Properties predicted by machine learning (not simulated directly).

* Al₀.₈₁₂₅Ga₀.₁₈₇₅P₀.₇₅Sb₀.₂₅–In₀.₂₅Al₀.₇₅P heterointerface (substrate: GaAs(001)): ML-HSE06+SOC (remark: this method failed a lab check) VBO (Al₀.₈₁₂₅Ga₀.₁₈₇₅P₀.₇₅Sb₀.₂₅ − In₀.₂₅Al₀.₇₅P) 0.57 eV
* CdTe–Zn₀.₁₈₇₅Mg₀.₈₁₂₅Se₀.₂₅Te₀.₇₅ heterointerface (substrate: CdTe(001)): ML-HSE06+SOC (remark: this method failed a lab check) VBO (CdTe − Zn₀.₁₈₇₅Mg₀.₈₁₂₅Se₀.₂₅Te₀.₇₅) 0.49 eV
* Si–Al₀.₂₅Ga₀.₇₅As₀.₂₅Sb₀.₇₅ heterointerface (substrate: InP(001)): ML-HSE06+SOC (remark: this method failed a lab check) VBO (Si − Al₀.₂₅Ga₀.₇₅As₀.₂₅Sb₀.₇₅) -0.43 eV
* In₀.₁₈₇₅Ga₀.₈₁₂₅As₀.₅₆₂₅P₀.₄₃₇₅–AlAs₀.₅₆₂₅P₀.₄₃₇₅ heterointerface (substrate: GaAs(001)): ML-HSE06+SOC (remark: this method failed a lab check) VBO (In₀.₁₈₇₅Ga₀.₈₁₂₅As₀.₅₆₂₅P₀.₄₃₇₅ − AlAs₀.₅₆₂₅P₀.₄₃₇₅) 0.55 eV